Crystal  Symmetry  Case  Method  Remark  Result
SiAg2Sn3As4Pb2O20  I4  -  ML-HSE06  -  static dielectric constant ε0 19.3
SnMg2SiP4  P1  -  ML-r2SCAN  -  electronic contribution to the dielectric constant from r2SCAN 7.94
Al3MoN4 (aluminum molybdenum nitride)  P-6m2  -  ML-r2SCAN  -  electrical resistivity at 300 K 26.9 uOhm cm
Si3N4(10-10) (P31c)/ZnSb(001) (Pbca) stack  -  -  ML-r²SCAN+rVV10  this method failed a lab check  work of separation W_sep 1.61 J/m^2
Ga2Sr3TeO9  P-3m1  -  ML-r²SCAN+U  -  effective mass of electrons 0.245 m₀
Nb2V4O9  P3c1  -  ML-r²SCAN+U  -  effective mass of electrons 4.9 m₀
AlP(001) with an Y2In overlayer  -  -  ML-r2SCAN  -  interface energy per unit area -0.71 J/m^2
TiS3(001) (P2_1/m)/CaHI(001) (P4/nmm) stack  -  -  ML-r²SCAN+rVV10  this method failed a lab check  work of separation W_sep 0.22 J/m^2
Ca2BiVO6 (calcium bismuth vanadium oxide)  Cmc2_1  fluorine dopant on an oxygen site (F_{O}), optimal growth conditions for forming the defect  ML-r²SCAN with HSE06 band edges  further charges may be stable  defect formation energy at mid-gap 0.57 eV
Sb2Te3 monolayer contacted by Bi(0001)  -  -  ML-r²SCAN+rVV10 with HSE06 band edges  this method failed a lab check  ΦBn -0.25 eV
BaLaAs4Pt2  R3m  -  ML-r2SCAN  -  formation energy from the elements -1.03 eV/atom
Ca-Ni-Pt compound CaNi2Pt  R-3m  -  ML-r2SCAN  -  K0 123 GPa
TlAgP2Se6  P-31c  -  ML-r²SCAN+rVV10  -  mh 1.48 m₀
PbSb2O6(10-12) (P-31m)/SrMoO4(001) (I4_1/a) stack  -  -  ML-r²SCAN+rVV10  this method failed a lab check  work of separation W_sep 0.89 J/m^2
CaCrGe(PO4)3  R3c  -  ML-r²SCAN+U and HSE06  -  static dielectric constant ε0 7.6
Y-Pt compound Y8Pt5  P2_1/c  neutral yttrium vacancy defect (Vac_{Y}), Y-rich conditions  ML-r2SCAN  -  formation enthalpy 2.04 eV